Crystal	Symmetry	Functional	Resistivity at 300 K [μΩ cm]
Ta2B2N	R-3m, #166	ML-r2SCAN meta-GGA	16.8
FrYbTe2	R-3m	ML-r2SCAN meta-GGA	67
MnFeSn	P-3m1, #164	ML-DFT (PBEsol)	54
Sc2In	R-3m, #166	ML-r2SCAN meta-GGA	53
Mg4Rh7Cu6	Im-3m, #229	ML-r2SCAN meta-GGA	18.2
NiY6N4	I4/mmm, #139	ML-r2SCAN meta-GGA	34.3
Cr5Ni5RuPt4Rh3	P4/mmm, #123	ML-r2SCAN meta-GGA	18.3
Nb4C2N	I4/mmm, #139	ML-r2SCAN meta-GGA	36.1
NiMo6S8	P-1	ML-r2SCAN meta-GGA	238
MnPt6Sb	P4/mmm, #123	ML-r2SCAN meta-GGA	33.4
Nb7Mo2N6	Pmmn, #59	ML-r2SCAN meta-GGA	41.2
CaPtCu2	I4/mmm, #139	ML-r2SCAN meta-GGA	9.3